Estimated by a model fitted to DFT

crystal; functional; remark; work of separation [J/m²]
V3Ge(100)/PdHg(101) junction; ML-predicted r2SCAN+rVV10; -; 2.6
Nb3Au(100)/Sr3SnO(100) junction; ML-predicted r2SCAN+rVV10; -; 2.5
P63/mcm Zr5Al3C(10-10) on Fm-3m KI(110); ML-predicted r2SCAN+rVV10; this method failed a lab check: work of separation; 0.46
In(101) on BaO(110) (rock salt structure); ML-predicted r2SCAN+rVV10; this method failed a lab check: a work of adhesion's change between two substrates; 1.05
TbMg(110)/Sb2S3(101) junction; ML-predicted r2SCAN+rVV10; this method failed a lab check: work of separation; 2.34
Ta(111)/Pt3Si(11-1) junction; ML-predicted r2SCAN+rVV10; -; 5.06
P-3m1 ZrTe2(0001) on I4/mcm Zr2Ni(211); ML-predicted r2SCAN+rVV10; -; 1.94
CuSe2(010)/Fe4N(100) junction; ML-predicted r2SCAN+rVV10; -; 3.38
P4132 Nb3Al2C(100) on I4/mcm BaTe2(112); ML-predicted r2SCAN+rVV10; this method failed a lab check: work of separation; 1.84
Y5Ge3(0001)/PbF2(111) junction; ML-predicted r2SCAN+rVV10; this method failed a lab check: work of separation; 2.17
Mo2N(101)/Co2Si(001) junction; ML-predicted r2SCAN+rVV10; -; 4.64
Nb3Pt(110)/Fe3Al2Si4(010) junction; ML-predicted r2SCAN+rVV10; -; 4.22